compound & space group & system & functional & result \\
\hline
CsMgO$_{4}$Ta & I$\bar{4}$, tetragonal & at 300 K & ML-r2SCAN meta-GGA & κ$_{lat}$ without phonon-isotope scattering 1.3 W/mK \\
Th3AsN3 & R3m & temperature: 300 & ML-r²SCAN+rVV10 & κ$_{L}$ (avg., isotopically pure, 300 K, r2SCAN-BTE) 10 W/mK \\
InMg$_{2}$N$_{4}$Nb & Pmn2$_{1}$, orthorhombic & - & ML-r2SCAN meta-GGA & κ$_{L}$ (avg., isotopically pure, 300 K, r2SCAN-BTE) 38 W/mK \\
Na$_{3}$LuO$_{4}$·3H$_{2}$O & R3, rhombohedral & at 300 K & ML-r2SCAN meta-GGA & κ$_{lat}$ without phonon-isotope scattering 1.6 W/mK \\
Se$_{4}$Tl$_{3}$V & Pnma, orthorhombic & at 300 K & ML-r2SCAN meta-GGA & κ$_{lat}$ without phonon-isotope scattering 0.27 W/mK \\
Mo2TeS3 & P3m1 & at 300 K & ML-r²SCAN+rVV10 & κ$_{lat}$ without phonon-isotope scattering 48 W/mK \\
In4Ga3P7 & P31 & temperature: 300 & ML-r2SCAN meta-GGA & κ$_{L}$ (avg., isotopically pure, 300 K, r2SCAN-BTE) 31 W/mK \\
lanthanum chromite & Pm$\bar{3}$m, no. 221 & temperature: 300 K & ML-r²SCAN+U & κ$_{lat}$ without phonon-isotope scattering 7 W/mK \\